{"formula": "Na2BaSiO4(110) surface", "sg": "P213", "xc": "ML-r2SCAN", "ionization energy [eV]": 4.0}
{"formula": "NbB/Ga2AsSb(001) metal-semiconductor junction", "xc": "ML-r2SCAN", "interface energy [J/m²]": 1.6}
{"formula": "InAlF4", "sg": "Cccm", "xc": "ML-r2SCAN", "shear modulus [GPa]": 23}
{"formula": "C10H8MnO6", "sg": "P-1", "xc": "ML-r²SCAN+rVV10", "hole mass [m_e]": 22}
{"formula": "Ti3AsTe3(001) surface", "sg": "P21/m", "xc": "ML-PBEsol", "work function [eV]": 4.6}
{"formula": "K2Sc2SnO6", "sg": "C2/m", "xc": "ML-r2SCAN", "bulk modulus [GPa]": 87}
{"formula": "C9H6DyN3O7(110) surface", "sg": "P-1", "case": "from the bulk band edges", "xc": "ML-r²SCAN+rVV10", "remark": "4f levels left out", "ionization energy [eV]": 6.7}
{"formula": "Zr0.73La0.27O0.641N0.816 glass", "xc": "ML-r2SCAN", "remark": "a learned potential made the glass", "static dielectric constant": 29}